Estimated by a model fitted to DFT

Within ML-HSE06, a nearest-neighbor pair of an oxygen atom at an interstitial site and an iron interstitial in silicon is found to have a stabilization energy of the pair in Fe_i(+1) + O_i(0) → Fe_i–O_i(+1) of 0.44 eV.